Calculated results with some random noise added

formula & system & theory & remark & result \\
\hline
monoclinic HfO2 & nearest-neighbor pair of Lu replacing a Hf atom and La replacing a Hf atom & approximate HSE06 & the host may rearrange around La_Hf–Lu_Hf(+2); the host may rearrange around La_Hf(+1) & binding energy of the pair in charge state +2 0.96 eV \\
GaN & Mo interstitial with charge +2, wurtzite, unpaired electrons: 2 & approximate r2SCAN & - & migration energy (within the (0 0 1) plane) 1.22 eV \\
4H-SiC & first-neighbour pair formed by one F atom in an interstitial position and one C atom in place of a host Si atom & approximate HSE06 & the host may rearrange around C_Si–F_i(+1); C_Si–F_i can rearrange into a lower defect & energy lowering upon pairing, C_Si(0) + F_i(+1) → C_Si–F_i(+1) 1.17 eV \\
β-Ga2O3 & nearest-neighbor pair of a zinc atom occupying a gallium site and zinc at a gallium site & approximate HSE06 & the host may rearrange around Zn_Ga–Zn_Ga(+1) & pair binding energy (Zn_Ga(0) + Zn_Ga(+1) → Zn_Ga–Zn_Ga(+1)) 0.8 eV \\
sapphire (Al2O3) & C_Al-V_Al complex & approximate HSE06 & C_Al–v_Al(-5) may not be converged; the host may rearrange around C_Al–v_Al(-7); C_Al–v_Al(-7) may not be converged & energy of the -5/-7 transition below the conduction band bottom 1.29 eV \\